Q: What does ML-DFT (r2SCAN) give for TaPdAl (space group F-43m)?
A: The max. phonon frequency is 331 1/cm.

Q: What does ML-r2SCAN+U give for NiMoF₆ (space group P1̄)?
A: The max. phonon frequency is 683 1/cm.

Q: What does ML-r2SCAN+U give for NiMoO₄ (nickel(II) molybdate) (space group Cmcm)?
A: The max. phonon frequency is 977 1/cm.

Task: estimate the ML-r2SCAN+rVV10 result for La₃Au₃Bi₄ (space group I4̄3d).
Answer: max. phonon frequency 138 1/cm

Q: What does ML-r2SCAN+rVV10 give for CsRbMoSeS₂ (space group C2/m)?
A: The max. phonon frequency is 462 1/cm.

Q: What does ML-r2SCAN+U give for La₂W₂O₇ (space group I4₁/a)?
A: The max. phonon frequency is 723 1/cm.

Q: What does ML-r2SCAN+rVV10 give for KRa₆Zr₃SbS₁₄ (space group C2/c)?
A: The max. phonon frequency is 382 1/cm.

Q: What does ML-r2SCAN+rVV10 give for LiCaBi (space group F4̄3m)?
A: The max. phonon frequency is 301 1/cm.

Q: What does ML-DFT (r2SCAN) give for Y₃CuGeS₇ (space group P6₃)?
A: The max. phonon frequency is 442 1/cm.

Task: estimate the ML-DFT (r2SCAN) result for NiOF (space group P1̄).
Answer: max. phonon frequency 975 1/cm

Task: estimate the ML-DFT (r2SCAN) result for Cu₆NbVS₈ (space group P4̄m2).
Answer: max. phonon frequency 462 1/cm

Q: What does ML-DFT (r2SCAN) give for Er₃ZnAl₃Ge₂ (space group P6̄2m)?
A: The max. phonon frequency is 303 1/cm.

Task: estimate the ML-DFT (r2SCAN) result for HfGeF₈ (space group Cccm).
Answer: max. phonon frequency 757 1/cm

Q: What does ML-r2SCAN+U give for SrPt4O8 (space group R-3m)?
A: The max. phonon frequency is 616 1/cm.

Task: estimate the ML-r2SCAN+rVV10 result for GdSc₃SiI₃O₄ (space group P4/nmm).
Answer: max. phonon frequency 725 1/cm

Task: estimate the ML-DFT (r2SCAN) result for SrAl₂O₄ (strontium monoaluminate) (space group I4₁/a).
Answer: max. phonon frequency 934 1/cm

Task: estimate the ML-r2SCAN+rVV10 result for Mg16TeSe8S7 (space group I-42m).
Answer: max. phonon frequency 403 1/cm

Q: What does ML-DFT (r2SCAN) give for BiTeO₄F (space group C2/m)?
A: The max. phonon frequency is 880 1/cm.

Task: estimate the ML-r2SCAN+U result for SrMnPt₂O₆ (space group C2/c).
Answer: max. phonon frequency 708 1/cm

Q: What does ML-DFT (r2SCAN) give for Sr8PtP2 (space group C2/m)?
A: The max. phonon frequency is 222 1/cm.

Q: What does ML-DFT (r2SCAN) give for PbSr₂O₃ (space group Cc)?
A: The max. phonon frequency is 535 1/cm.

Q: What does ML-r2SCAN+U give for TiCrO₄ (space group C2/m)?
A: The max. phonon frequency is 915 1/cm.

Q: What does ML-r2SCAN+U give for AgBiO₂ (space group P6₃/mmc)?
A: The max. phonon frequency is 605 1/cm.

Q: What does ML-DFT (r2SCAN) give for CeAg₂S₃ (space group Cmmm)?
A: The max. phonon frequency is 309 1/cm.